Surrogate-model predictions

* Pm-3m SmRh(111) on P-6m2 MoC(11-20): ML-estimated r2SCAN+rVV10 W_sep 3.7 J m-2
* Pnma ZrPtGe(101) on P2/c YTaO4(010): ML-estimated r2SCAN+rVV10 (remark: this method failed a lab check: work of separation) W_sep 1.1 J m-2
* VH2(110) (Fm-3m)/Yb(110) (Fm-3m) stack: ML-estimated r2SCAN+rVV10 W_sep 1.7 J m-2
* HfH2(101) (I4/mmm)/MgCN2(01-12) (R-3m) stack: ML-estimated r2SCAN+rVV10 (remark: this method failed a lab check: work of separation) W_sep 0.8 J m-2
* Nb3Se4(10-10) (P6_3/m)/NdN(100) (Fm-3m) stack: ML-estimated r2SCAN+rVV10 (remark: this method failed a lab check: work of separation) W_sep 1.2 J m-2
* Al3Sc(111)/B-terminated MoB2(0001) stack: ML-estimated r2SCAN+rVV10 (remark: this method has passed no lab check, and failed one on pairs that react) W_sep 3 J m-2
* Pm-3m Fe4N(111) on Pm-3m TbHg(111): ML-estimated r2SCAN+rVV10 W_sep 3.5 J m-2
* SrPd2(100) (Fd-3m)/SrHfO3(010) (Pnma) stack: ML-estimated r2SCAN+rVV10 (remark: this method failed a lab check: work of separation) W_sep 1.5 J m-2